These calculated values have been blurred a little, so none is exact

Crystal	Symmetry	Case	Theory	Kinetic barrier to long-range diffusion (within the (-1 0 2) plane) [eV]
HfO2	P21/c	tin migration by the interstitial mechanism, monoclinic, charge +4	approximate r2SCAN	2.52